crystal, space group, functional, result
BaGa₂Si₂, P-3m1, ML-r²SCAN, α_V/3 at 300 K 12 10⁻⁶/K
ScPt₃, Pm-3m, ML-r²SCAN, α_V/3 at 300 K 9 10⁻⁶/K
CoZn4Au, I4/mcm, "ML-r²SCAN, quasi-harmonic to first order", mean linear thermal expansion coefficient at 300 K from r2SCAN 18 10⁻⁶/K
NbF5, P42/n, ML-r²SCAN+rVV10, α_V/3 at 300 K 30 10⁻⁶/K
Y₃Si₂, P4/mbm, ML-r²SCAN, α_V/3 at 300 K 10 10⁻⁶/K
PtGe₃, I4/mmm, ML-r²SCAN, α_V/3 at 300 K 13 10⁻⁶/K
Sn21N2O, R-3, ML-r²SCAN, α_V/3 at 300 K 10 10⁻⁶/K
GeCd3Te4, P-43m, ML-r²SCAN+rVV10, α_V/3 at 300 K 6 10⁻⁶/K
Ba₂Ga₃Sn₂Bi₆, C2/m, "ML-r²SCAN+rVV10, quasi-harmonic to first order", mean linear thermal expansion coefficient at 300 K from r2SCAN 17 10⁻⁶/K
DyAgGe, P-62m, ML-r²SCAN, α_V/3 at 300 K 13 10⁻⁶/K
Ti6AlC4, Cmcm, "ML-r²SCAN, quasi-harmonic to first order", mean linear thermal expansion coefficient at 300 K from r2SCAN 6 10⁻⁶/K
Zr₄Sc₄AlZn₆Ga, Pbcm, "ML-r²SCAN, quasi-harmonic to first order", mean linear thermal expansion coefficient at 300 K from r2SCAN 11 10⁻⁶/K
Zn₂HfO₄, P4₃22, "ML-r²SCAN, quasi-harmonic to first order", mean linear thermal expansion coefficient at 300 K from r2SCAN 7 10⁻⁶/K
Cu3P, I-4, ML-r²SCAN, α_V/3 at 300 K 17 10⁻⁶/K
β-Lu₂Si₂O₇, -, ML-r²SCAN, α_V/3 at 300 K 2 10⁻⁶/K
C₉H₂₀N₂O₄, P2₁, "ML-r²SCAN, quasi-harmonic to first order", mean linear thermal expansion coefficient at 300 K from r2SCAN 24 10⁻⁶/K
YCoC, P4₂/mmc, "ML-r²SCAN, quasi-harmonic to first order", mean linear thermal expansion coefficient at 300 K from r2SCAN 5 10⁻⁶/K
MnAg, P4/nmm, "ML-r²SCAN, quasi-harmonic to first order", mean linear thermal expansion coefficient at 300 K from r2SCAN 18 10⁻⁶/K
V₂Ir, P4₂/mnm, "ML-r²SCAN, quasi-harmonic to first order", mean linear thermal expansion coefficient at 300 K from r2SCAN 7 10⁻⁶/K
CaInAgTeO₂, I-42d, ML-r²SCAN, α_V/3 at 300 K 11 10⁻⁶/K
TiCr14Co3Ni3S28, C2/c, ML-r²SCAN, α_V/3 at 300 K 10 10⁻⁶/K
La₂PtGa, P2₁/m, "ML-r²SCAN, quasi-harmonic to first order", mean linear thermal expansion coefficient at 300 K from r2SCAN 12 10⁻⁶/K
Co₄Al₅Si, P3m1, "ML-r²SCAN, quasi-harmonic to first order", mean linear thermal expansion coefficient at 300 K from r2SCAN 9 10⁻⁶/K
Mn₂NiZn, Fm-3m, "ML-r²SCAN, quasi-harmonic to first order", mean linear thermal expansion coefficient at 300 K from r2SCAN 14 10⁻⁶/K
Zr7B6C6N, R-3m, "ML-r²SCAN, quasi-harmonic to first order", mean linear thermal expansion coefficient at 300 K from r2SCAN 5 10⁻⁶/K
Hf2Rh5LaGe, Cm, "ML-r²SCAN, quasi-harmonic to first order", mean linear thermal expansion coefficient at 300 K from r2SCAN 9 10⁻⁶/K
Nb₁₈Al₂Sn₃Se, P2/m, "ML-r²SCAN, quasi-harmonic to first order", mean linear thermal expansion coefficient at 300 K from r2SCAN 8 10⁻⁶/K
V3Ti, Pm-3m, "ML-r²SCAN, quasi-harmonic to first order", mean linear thermal expansion coefficient at 300 K from r2SCAN 8 10⁻⁶/K
Hf2Rh5AgB, P4/mmm, "ML-r²SCAN, quasi-harmonic to first order", mean linear thermal expansion coefficient at 300 K from r2SCAN 8 10⁻⁶/K
GaSn₃Os₄Au₄, P6/mmm, "ML-r²SCAN, quasi-harmonic to first order", mean linear thermal expansion coefficient at 300 K from r2SCAN 10 10⁻⁶/K
Sc3CoOs2, P4/mmm, "ML-r²SCAN, quasi-harmonic to first order", mean linear thermal expansion coefficient at 300 K from r2SCAN 8 10⁻⁶/K
Ti₃Si, Pm-3n, ML-r²SCAN, α_V/3 at 300 K 8 10⁻⁶/K